Output of a DFT surrogate for possibly hypothetical materials (not calculations)

crystal, space group, theory, "abs. cross section per particle volume (small sphere in water, 400–700 nm) [μm²/μm³]"
BaGeNi₄P₂, P4/mmm, ML-r2SCAN, 27.5
In₆NiSn₂, P6̄2m, ML-r2SCAN, 6.96
CaCu₈Ni₈SrY₆, R3, ML-r2SCAN, 18.1
AsCo₄Sn₃Sr₂, P4̄m2, ML-r2SCAN, 22.4
BiGe₂O₂Te₃Yb, P4/mmm, ML-r2SCAN+rVV10, 12.4
Y6Sb2P3S, C2/m, ML-r2SCAN, 11.3
Hf2CuPt3Sn4, P-4m2, ML-r2SCAN, 12.7
LaNi2Au3, P6/mmm, ML-r2SCAN, 17.8
RuScTi₂, P4/mmm, ML-r2SCAN, 12.0
Al₃Cu₂Ni₂Si, Pn3̄m, ML-r2SCAN, 13.9
MgZn13Co2Pt4, P4/mmm, ML-r2SCAN, 17.7
Ga₁₂ScY₃, P4/mmm, ML-r2SCAN, 10.0